Estimates for ideal, clean interfaces

## MoSi2(001) grown on CaCN2(11-20)
estimated r2SCAN+rVV10 results
remark: this method failed a lab check: work of separation
work of separation per unit area: 1.09 J/m2

## Pb(111) grown on NaH(100)
estimated r2SCAN+rVV10 results
remark: this method failed a lab check: work of separation
work of separation per unit area: 0.36 J/m2

## MgV2O6(001) grown on PtO2(010)
estimated r2SCAN+rVV10 results
work of separation per unit area: 1.87 J/m2

## Au(111) grown on Ta5Ge3(101)
estimated r2SCAN+rVV10 results
work of separation per unit area: 3.12 J/m2

## FeB-structured HfSi(210) with a Ba(110) overlayer
estimated r2SCAN+rVV10 results
remark: this method has passed no lab check, and failed one on pairs that react
interface separation energy: 1.54 J/m2

## MnPd(110) grown on CuGaS2(110)
estimated r2SCAN+rVV10 results
remark: this method failed a lab check: work of separation
work of separation per unit area: 1.51 J/m2

## IrGe4(0001) grown on ZnO(0001)A
estimated r2SCAN+rVV10 results
remark: this method failed a lab check: work of separation
work of separation per unit area: 2.41 J/m2

## Cu3Al(021) grown on Ag3Sn(100)
estimated r2SCAN+rVV10 results
work of separation per unit area: 2.22 J/m2